# Estimates from a network trained on simulations for real and hypothetical materials

ML-PBEsol run on La8Ni2Ir (C2/m, no. 12), (20-1) slab finished: work function = 2.76 eV
ML-r2SCAN run on La2Cu2Al (Immm, no. 71), (011) slab finished: work function = 2.47 eV